Surrogate-model predictions

Task: estimate the ML-r2SCAN+rVV10 result for Pnma TiSi(110) on Im-3m Ir3Ge7(110).
Answer: W_sep 2.6 J/m^2

Q: What does ML-r2SCAN+rVV10 give for anti-ThCr2Si2-type Gd₂BiO₂(101) on an orthorhombic ZrPtGe(001) substrate?
A: The W_sep is 1.69 J/m^2.

Task: estimate the ML-r2SCAN+rVV10 result for hexagonal Ru(0001) on a cubic BaS(100) substrate (remark: this method failed a lab check: work of separation).
Answer: W_sep 1.18 J/m^2

Q: What does ML-r2SCAN+rVV10 give for monoclinic In₂Ge₂O₇(110) on a cubic NaCl(110) substrate?
A: The W_sep is 0.79 J/m^2.

Task: estimate the ML-r2SCAN+rVV10 result for hexagonal Ru(101̄0) on a tetragonal AlInP₂(100) [zincblende (110)] substrate (remark: this method failed a lab check: work of separation).
Answer: W_sep 3.17 J/m^2

Q: What does ML-r2SCAN+rVV10 give for a film of Pt(001) on N-terminated TaN(0001) (tungsten carbide structure) (remark: this method has passed no lab check, and failed one on pairs that react)?
A: The W_sep is 2.77 J/m^2.

Task: estimate the ML-r2SCAN+rVV10 result for a film of In(101) on Nb₂C(011̄2) (anti-CdI2 structure) (remark: this method has passed no lab check, and failed one on pairs that react).
Answer: W_sep 2.62 J/m^2

Task: estimate the ML-r2SCAN+rVV10 result for cubic TaIr₃(100) on a L21 Co₂FeAl(110) substrate.
Answer: W_sep 5.34 J/m^2

Task: estimate the ML-r2SCAN+rVV10 result for P4/mmm MnIr(110) on F-43m GaAs(111)B (remark: this method failed a lab check: work of separation).
Answer: W_sep 2.64 J/m^2

Q: What does ML-r2SCAN+rVV10 give for C49 ZrSi₂(010) on a hexagonal Mg(101̄0) substrate?
A: The W_sep is 2.11 J/m^2.

Q: What does ML-r2SCAN+rVV10 give for Pm-3n Mo3Ga(110) on P63/m Ti3Se4(10-10)?
A: The W_sep is 2.75 J/m^2.

Q: What does ML-r2SCAN+rVV10 give for pyrochlore La₂Zr₂O₇(110) on a monoclinic Cu₂SnS₃(010) substrate?
A: The W_sep is 0.97 J/m^2.

Task: estimate the ML-r2SCAN+rVV10 result for cubic ScB₁₂(110) on a fcc Au(110) substrate.
Answer: W_sep 3.25 J/m^2

Task: estimate the ML-r2SCAN+rVV10 result for hexagonal SrAgP(101̄0) on a cubic LaN(100) substrate.
Answer: W_sep 0.88 J/m^2

Q: What does ML-r2SCAN+rVV10 give for CrB-type NiB(010) on a B20 PdGa(100) substrate?
A: The W_sep is 2.47 J/m^2.

Task: estimate the ML-r2SCAN+rVV10 result for orthorhombic SrZnO₂(001) on a fluorite CaF₂(111) substrate.
Answer: W_sep 1.36 J/m^2

Task: estimate the ML-r2SCAN+rVV10 result for P63/mcm Ti5Si3(10-10) on I4/mmm Hf3Te2(001).
Answer: W_sep 1.84 J/m^2

Q: What does ML-r2SCAN+rVV10 give for delafossite PtCoO₂(0001) on a CsCl-type SmRh(110) substrate?
A: The W_sep is 5.04 J/m^2.

Task: estimate the ML-r2SCAN+rVV10 result for a film of Mg(0001) on N-terminated TaN(101̄2) (tungsten carbide structure) (remark: this method has passed no lab check, and failed one on pairs that react).
Answer: W_sep 2.3 J/m^2

Q: What does ML-r2SCAN+rVV10 give for hexagonal TiB₂(101̄2) on a cubic ScPdSb(100) substrate (remark: this method failed a lab check: work of separation)?
A: The W_sep is 2.88 J/m^2.

Q: What does ML-r2SCAN+rVV10 give for I4/mmm WSi2(001) on F-43m ErAuSn(110) (remark: this method failed a lab check: work of separation)?
A: The W_sep is 2.68 J/m^2.

Q: What does ML-r2SCAN+rVV10 give for a film of Ce(111) on BaO-terminated BaTiO₃(001) (cubic perovskite structure) (remark: this method failed a lab check: a work of adhesion's change between two substrates)?
A: The W_sep is 1.1 J/m^2.

Task: estimate the ML-r2SCAN+rVV10 result for fcc Cu(111) on a rhombohedral NaTmS₂(0001) substrate (remark: this method failed a lab check: work of separation).
Answer: W_sep 0.42 J/m^2

Task: estimate the ML-r2SCAN+rVV10 result for a film of W(110) on LaB₆(111) (calcium hexaboride structure) (remark: this method has passed no lab check, and failed one on pairs that react).
Answer: W_sep 3.39 J/m^2